Machine-learning estimates, not calculations

Q: What does ML-r2SCAN+rVV10 give for Pnma Ca3AsN(100) on Cmc21 ZrGeTe4(010)?
A: The work per unit area to separate the interface into two free surfaces is 0.7 J/m2.

Q: What does ML-r2SCAN+rVV10 give for the cubic MgAu(100)/monoclinic Pt3Si(11-1) interface?
A: The work per unit area to separate the interface into two free surfaces is 3 J/m2.

Task: estimate the ML-r2SCAN+rVV10 result for ruthenium(0001) in contact with TiAl-terminated Ti3AlC(001) (remark: this method has passed no lab check, and failed one on pairs that react).
Answer: reversible work per unit area to separate the interface into two free surfaces 4.4 J/m2

Task: estimate the ML-r2SCAN+rVV10 result for the CrSi2-type tantalum digermanide (0001)/tetragonal KInTe2(110) interface (remark: this method failed a lab check: work of separation).
Answer: work per unit area to separate the interface into two free surfaces 1.1 J/m2